Task: estimate the ML-r2SCAN result for the tantalum gold germanide TaAuGe (space group I4/mmm).
Answer: elastic shear modulus 46.8 GPa

Task: estimate the ML-r2SCAN result for H solute in Ag at 400 K.
Answer: grain boundary segregation free energy -0.02 eV

Q: What does ML-r²SCAN+rVV10 give for the Im3̄m Nb(110)/Pm3̄n Cr₃Si(110) interface (remark: this method failed a lab check)?
A: The work of interfacial separation is 5.13 J/m^2.

Task: estimate the ML-r²SCAN+rVV10 result for Mg₂P₃Br (space group C2/c).
Answer: incompressibility 49.2 GPa